Q: What does ML-r2SCAN give for the Ta-Ga-Sn compound Ta4GaSn2 in No. 166?
A: The G is 53 GPa.

Task: estimate the ML-DD-RSH-CAM result for Na at the Ca position (Na(Ca)) in garnet-type Ca3Zn3Te2O12 (remark: further charges may be stable).
Answer: (0/−) defect level above the top of the valence band 2.05 eV